monoclinic Sr7CaCo4As4O20 in P2_1/m, no. 11 / ML-HSE / estimated band gap with SOC: 3.64 eV
monoclinic Ba3Ho2Cd2PtO10 in C2/m, no. 12, 300 K / ML-r²SCAN / volumetric specific heat at constant volume: 2.31 MJ/(m³ K)
rhombohedral Ba2C7O16 in R-3, no. 148, Al replacing C, at the allowed chemical potentials that minimize its formation energy / ML-r2SCAN with HSE06 band edges (remark: further charges may be stable) / formation energy (charge +2, Fermi level at VBM): 1.27 eV
orthorhombic Nd3ScO6 (neodymium scandium oxide) in Cmc2_1, no. 36 / ML-r²SCAN / vibrational free energy F_vib at T = 298 K: 25 meV per atom